Machine-learning estimates for known or invented materials (not calculations):

orthorhombic GaBaGe in Imm2; ML-DFT (r2SCAN); unscreened Drude plasma frequency ħω_p 3.19 eV
orthorhombic Au2TiSiTe4 in Ibam; ML-r²SCAN+rVV10; unscreened Drude plasma frequency ħω_p 1.42 eV
rhombohedral Ir4Ca3 in R-3; ML-DFT (r2SCAN); unscreened Drude plasma frequency ħω_p 2.12 eV
hexagonal Zn3NiPtIrZr3 in P-6; ML-DFT (r2SCAN); unscreened Drude plasma frequency ħω_p 3.44 eV
orthorhombic Al8Ir2V in Immm; ML-DFT (r2SCAN); unscreened Drude plasma frequency ħω_p 2.91 eV
tetragonal Mg4Ga3PtSr2 in P-4m2; ML-DFT (r2SCAN); unscreened Drude plasma frequency ħω_p 4.59 eV
rhombohedral Sn3Ni2In9Al9Be6 in R-3; ML-DFT (r2SCAN); unscreened Drude plasma frequency ħω_p 5.02 eV
tetragonal Ga4InTi5Zr12Mg3 in P4mm; ML-DFT (r2SCAN); unscreened Drude plasma frequency ħω_p 2.49 eV
tetragonal Ga2NiCa in I4/mmm; ML-DFT (r2SCAN); unscreened Drude plasma frequency ħω_p 4.98 eV
monoclinic Ag3Mg5 in C2/m; ML-DFT (r2SCAN); unscreened Drude plasma frequency ħω_p 6.91 eV
Ir2NiZnAl4 in R-3m; ML-DFT (r2SCAN); unscreened Drude plasma frequency ħω_p 5.15 eV
Co2FePt3 in Cmmm; ML-DFT (r2SCAN); unscreened Drude plasma frequency ħω_p 6.01 eV